Slide 4: Zr0.73Nb0.27C at a glance
ML-estimated Young's modulus: 508 GPa

The ML-estimated bulk modulus of DySi3B takes the value 114 GPa.

Typical ML-estimated band gap energy of K2PdS2Cl2O4 (No. 12): 2.22 eV

Figure 3. Structure of SmGa0.03Sn0.97Pt4 [F-43m], whose ML-estimated lattice parameter is 8.46 Å.